# Machine-learning estimates for known or invented materials

ZnCu2 in Fd-3m; ML-r2SCAN meta-GGA (remark: without LO-TO splitting); maximum zone-center phonon frequency (no LO-TO splitting): 289 cm-1
Co2MnSn in Fm-3m; ML-r2SCAN meta-GGA (remark: without LO-TO splitting); maximum zone-center phonon frequency (no LO-TO splitting): 249 cm-1
SrFeAlO4 in I-4; ML-r2SCAN meta-GGA (remark: without LO-TO splitting); maximum zone-center phonon frequency (no LO-TO splitting): 825 cm-1
ordered Li3Sn0.5Ge0.5 in P4/mmm; ML-r2SCAN meta-GGA (remark: without LO-TO splitting); maximum zone-center phonon frequency (no LO-TO splitting): 398 cm-1
Ca3BeS4 in P-43m; ML-r²SCAN+rVV10 (remark: without LO-TO splitting); maximum zone-center phonon frequency (no LO-TO splitting): 424 cm-1
Rb2BaGeTe4 in I-42m; ML-HSE06 hybrid DFT (remark: without LO-TO splitting); maximum zone-center phonon frequency (no LO-TO splitting): 207 cm-1
GdTiTaO6 in P312; ML-HSE06 hybrid DFT (remark: without LO-TO splitting); maximum zone-center phonon frequency (no LO-TO splitting): 775 cm-1
Y2O(CN2)2 in C2/c; ML-r2SCAN meta-GGA (remark: without LO-TO splitting); maximum zone-center phonon frequency (no LO-TO splitting): 2106 cm-1
ScCuMnSe3 in P21/m; ML-r2SCAN meta-GGA (remark: without LO-TO splitting); maximum zone-center phonon frequency (no LO-TO splitting): 251 cm-1
Cs3TlSb2 in C2/m; ML-HSEsol (remark: without LO-TO splitting); maximum zone-center phonon frequency (no LO-TO splitting): 164 cm-1
MgTiRhIn in F-43m; ML-r2SCAN meta-GGA (remark: without LO-TO splitting); maximum zone-center phonon frequency (no LO-TO splitting): 294 cm-1
Ni2TiAl in Fm-3m; ML-r2SCAN meta-GGA (remark: without LO-TO splitting); maximum zone-center phonon frequency (no LO-TO splitting): 324 cm-1
Sr2Rh in R-3m; ML-r²SCAN+rVV10 (remark: without LO-TO splitting); maximum zone-center phonon frequency (no LO-TO splitting): 147 cm-1
EuRh4Cd2Ge4 in I-42m; ML-r2SCAN meta-GGA (remark: without LO-TO splitting); maximum zone-center phonon frequency (no LO-TO splitting): 286 cm-1
ordered Sc0.25Al0.75N in I-42m; ML-r2SCAN meta-GGA (remark: without LO-TO splitting); maximum zone-center phonon frequency (no LO-TO splitting): 749 cm-1
BaLa2Sc2Ru2As2O5 in I4/mmm; ML-r2SCAN meta-GGA (remark: without LO-TO splitting); maximum zone-center phonon frequency (no LO-TO splitting): 636 cm-1
Sr2CeUO6 in P21/c; ML-r²SCAN+U (remark: without LO-TO splitting); maximum zone-center phonon frequency (no LO-TO splitting): 653 cm-1
ZnGaAlTe2S2 in Pc; ML-r²SCAN+rVV10 (remark: without LO-TO splitting); maximum zone-center phonon frequency (no LO-TO splitting): 416 cm-1
K2BaPa2O7 in I4/mmm; ML-r2SCAN meta-GGA (remark: without LO-TO splitting); maximum zone-center phonon frequency (no LO-TO splitting): 687 cm-1
BiZnAlSe4 in P21; ML-r²SCAN+rVV10 (remark: without LO-TO splitting); maximum zone-center phonon frequency (no LO-TO splitting): 394 cm-1
CaGa2SnO6 in C2/m; ML-PBE0 (remark: without LO-TO splitting); maximum zone-center phonon frequency (no LO-TO splitting): 712 cm-1
Rb2CaHgF6 in Fm-3m; ML-r2SCAN meta-GGA (remark: without LO-TO splitting); maximum zone-center phonon frequency (no LO-TO splitting): 491 cm-1
Sr2CuGe3 in Fmmm; ML-r2SCAN meta-GGA (remark: without LO-TO splitting); maximum zone-center phonon frequency (no LO-TO splitting): 262 cm-1
GeTe7Se8O32 in P1; ML-r2SCAN meta-GGA (remark: without LO-TO splitting); maximum zone-center phonon frequency (no LO-TO splitting): 894 cm-1